Approximate values: calculated results with some random noise added.

In this work, the Schottky barrier Φ_n for Pt2Ga3 on ZnO(0001) (remark: this method failed its lab check) at the approximate r2SCAN with HSE06 band edges level is about 0.40 eV.
According to approximate r2SCAN with HSE06 band edges, the Schottky barrier Φ_n for the β-Ga2O3 (-201)/Cu interface (remark: this method failed its lab check) equals about 0.60 eV.
[approximate r2SCAN+rVV10 with HSE06 band edges] The Schottky barrier Φ_n for the Fm-3m ZrN (100)/R-3c IrF3 (01-12) interface (remark: this method failed a lab check: a barrier's change between two metals on one substrate) is about 2.78 eV.
Turning to monolayer phosphorene in contact with Pd (111) (remark: this method failed a lab check: a barrier's change between two contacts, against spectra), the approximate r2SCAN+rVV10 with HSE06 band edges Schottky barrier Φ_n amounts to about 0.56 eV.
